Learned estimates of DFT results for known or invented materials (not calculations):

* Al0.8125Ga0.1875As0.25Sb0.75/In0.1875Al0.75Ga0.0625As on InP(001): ML-HSE06 + spin-orbit coupling (remark: this method failed a lab check) hole barrier from the first layer into the second 0.7 eV
* Ga₀.₈₁₂₅In₀.₁₈₇₅As–Ga₀.₃₁₂₅Al₀.₆₈₇₅As heterointerface on a (110) Ge substrate: ML-HSE06 + spin-orbit coupling (remark: this method failed a lab check) hole barrier from the first layer into the second 0.5 eV